| Formula | Symmetry | System | Theory | Remark | Transition level ε(0/+) measured from the VBM [eV] |
|---|---|---|---|---|---|
| ordered Hg0.5Cd0.5O | No. 166 | cerium on the cadmium site (Ce(Cd)) | ML-r²SCAN with HSE06 band edges | further charges may be stable | 1.80 |
| Ba3Si2As4 | C2/c | Te on As's site | ML-HSE | further charges may be stable | 1.33 |
| YSc3O6 | P21/m | Zr on Sc's site | ML-DD-RSH-CAM | further charges may be stable | 5.26 |
| As4Si2Sr3 | No. 15 | arsenic vacancy (V(As)) | ML-HSE | further charges may be stable | 1.47 |